Machine-learning estimates, not calculations

When C on O's site next to Ti on Ce's site in fluorite CeO2 is calculated with ML-predicted HSE06 (remark: shallow levels aren't counted), the +4/+2 transition level relative to the CBM (downward) is 1.28 eV.
When Li at a Ga site beside Ga on the N site in hexagonal GaN is calculated with ML-HSE06 (remark: shallow levels aren't counted), the +1/0 transition level relative to the CBM (downward) is 1.5 eV.
When C on O's site next to In on Hf's site in polar orthorhombic HfO2 is calculated with ML-estimated HSE06 (remark: shallow levels aren't counted), the CBM-referenced depth of ε(+1/0) is 2.84 eV.
When a complex of substitutional Cu on the Si sublattice and Re substituting for Si in zinc-blende SiGe (an ordered alloy) is calculated with ML-predicted HSE06 (remark: shallow levels aren't counted), the CBM-referenced depth of ε(-1/-2) is 0.2 eV.